Estimates for ideal, clean interfaces

| formula | method | remark | work of separation [J/m²] |
|---|---|---|---|
| Y3Ge5(001)/Nb(110) stack | surrogate r2SCAN+rVV10 | - | 3.15 |
| TaC(100)/Rh2S3(100) stack | surrogate r2SCAN+rVV10 | this method failed a lab check: work of separation | 1.48 |
| Pb(001) on In2O3(11−20) (corundum structure) | surrogate r2SCAN+rVV10 | this method failed a lab check: a work of adhesion's change between two substrates | 0.76 |
| Rh(001) on Sn-ended Zr2SnC(0001) (211 MAX structure) | surrogate r2SCAN+rVV10 | this method has passed no lab check, and failed one on pairs that react | 4.05 |
| Pm-3m LuPd(110) on C2/m BaBiO3(10-1) | surrogate r2SCAN+rVV10 | this method failed a lab check: work of separation | 3.69 |
| Hf(0001)/LaAlO3(10−10) (rhombohedral perovskite structure) stack | surrogate r2SCAN+rVV10 | this method failed a lab check: a work of adhesion's change between two substrates | 2.38 |
| MgAu(111)/Pt3Si(110) stack | surrogate r2SCAN+rVV10 | - | 2.63 |
| β-Co(111)/rock-salt NbN(100) stack | surrogate r2SCAN+rVV10 | - | 2.87 |
| TaSe3(10-2)/Sr3GeO(100) stack | surrogate r2SCAN+rVV10 | this method failed a lab check: work of separation | 1.41 |
| CoAl2O4(111)/K2PdCl6(111) stack | surrogate r2SCAN+rVV10 | - | 0.53 |
| P4/mmm CuAu(110) on P21/m TaSe3(001) | surrogate r2SCAN+rVV10 | - | 1.1 |
| P6/mmm FeSn(20-21) on P-1 HfZrO4(101) [baddeleyite (-101)] | surrogate r2SCAN+rVV10 | this method failed a lab check: work of separation | 0.94 |
| SrTl(111)/Cu(100) stack | surrogate r2SCAN+rVV10 | - | 1.93 |
| PtTe(0001)/Ag2BaSnS4(010) stack | surrogate r2SCAN+rVV10 | this method failed a lab check: work of separation | 0.36 |
| Pb(001)/HfN(001) (rock salt structure) stack | surrogate r2SCAN+rVV10 | this method has passed no lab check, and failed one on pairs that react | 1.37 |
| VN(100)/TiAl3(112) stack | surrogate r2SCAN+rVV10 | - | 1.92 |
| Rh(001) on RhSi(001) (FeSi structure) | surrogate r2SCAN+rVV10 | this method has passed no lab check, and failed one on pairs that react | 4.05 |
| P63/mmc CrSb(0001) on Pm-3m FeNi3(111) | surrogate r2SCAN+rVV10 | - | 3.39 |
| Ti2GaC(0001)/Mg2NF(101) stack | surrogate r2SCAN+rVV10 | this method failed a lab check: work of separation | 1.41 |
| Ag(110)/BaF2(111) stack | surrogate r2SCAN+rVV10 | this method failed a lab check: work of separation | 0.44 |
| CuS2(100)/ZnAl2O4(100) stack | surrogate r2SCAN+rVV10 | this method failed a lab check: work of separation | 1.1 |
| WSi2(001)/VN(100) stack | surrogate r2SCAN+rVV10 | - | 2.02 |
| InSe(0001) (P-6m2)/Li3Sb(111) stack | surrogate r2SCAN+rVV10 | - | 0.45 |
| TiN(001)/VC(001) (rock salt structure) stack | surrogate r2SCAN+rVV10 | this method has passed no lab check, and failed one on pairs that react | 1.51 |